Estimates from a network trained on simulations for materials that may not exist (not first-principles results)

[an ML model of a learned potential] amorphous Al₂₀.₅Si₁₄.₈La₅.₇O₃₈.₉N₂₀: mass per unit volume = 3.54 g cm⁻³
[an ML model of a learned potential] amorphous As28Ge19Ga17Te32Se4: mass per unit volume = 5.07 g cm⁻³
[an ML model of a learned potential] amorphous Si₂₉.₂Mg₇.₃O₅₉N₄.₄: mass per unit volume = 2.39 g cm⁻³
[an ML model of a learned potential] amorphous GeAsS (atomic ratio Ge:As:S = 42:12:46): mass per unit volume = 3.60 g cm⁻³
[an ML model of a learned potential] amorphous Si₂₆.₄Y₅.₁Ta₂.₄O₆₆.₂: mass per unit volume = 2.95 g cm⁻³
[an ML model of a learned potential] amorphous Si93Y7 oxide: mass per unit volume = 2.35 g cm⁻³
[an ML model of a learned potential] amorphous Si₁₃.₃Ti₁₁.₂Al₆Sc₄.₆O₆₄.₉: mass per unit volume = 3.02 g cm⁻³
[an ML model of a learned potential] amorphous GaGeSbS (atomic ratio Ga:Ge:Sb:S = 13:33:4:50): mass per unit volume = 3.68 g cm⁻³
[an ML model of a learned potential] amorphous Si₂₄.₈Al₁₂.₂O₅₃.₆N₉.₅: mass per unit volume = 2.52 g cm⁻³
[an ML model of a learned potential] amorphous Si73Y18Mg9 oxynitride with 36% N: mass per unit volume = 3.20 g cm⁻³
[an ML model of a learned potential] amorphous Y₁₈.₇Al₁₀.₅Si₅.₁La₄.₇O₆₁: mass per unit volume = 4.49 g cm⁻³
[an ML model of a learned potential] amorphous Si₂₈.₆La₉O₄₅.₅N₁₆.₈: mass per unit volume = 3.63 g cm⁻³